Provenance: each value below was estimated by a machine-learned model emulating the named method, and none was calculated or measured. Some random noise has been added.

For litharge-type SnO with substitutional P on the O site sitting right next to an interstitial Cu atom, ML-predicted HSE06 gives the defect binding energy (pair and separate parts all uncharged, positive means bound) as 0.94 eV.
Applied to a single Sb atom replacing Ge at the interface of Ge(110) with an overlayer of TaSi2 (remark: an idealized interface), ML-predicted r2SCAN gives the segregation energy per dopant atom as -1.4 eV.
Method: ML-predicted HSE06; property: association energy (energy released on pairing, with all species neutral); structure: a substitutional Li atom directly beside one Cd atom in place of a host Si atom in Si (Fd-3m); value: about 1.5 eV.
The predicted interfacial work of separation (both surfaces relaxed, impurity retained by the one that binds it more strongly) for rutile-type MgF2(110) coated with Ga(010), with 8.4e14 atoms/cm² of F at the boundary (remark: this method failed a lab check: a work of adhesion's change between two substrates), using ML-predicted r2SCAN+rVV10, is 0.8 J/m².
Entry for an overlayer of TiN(001) on rock salt-type TaN(110) with a sheet density of 6.4e14 C atoms per cm² at the buried interface (remark: not checked against measurements): ML-predicted r2SCAN relaxed interfacial work of separation = 1.3 J/m².
According to ML-predicted HSE06, the neutral complex binding energy for the Sb_S substitutional defect and Sc on the Mo sublattice on neighbouring sites in monolayer MoS2 equals about 0.7 eV.
Applied to a single Ta atom replacing Ge with the Fe-on-Ge substitution as its nearest neighbour in SiGe, ordered as zinc blende (the real alloy is random), ML-predicted HSE06 gives the pair binding strength (energy by which the neutral pair lies below its separate neutral constituents) as 1.5 eV.
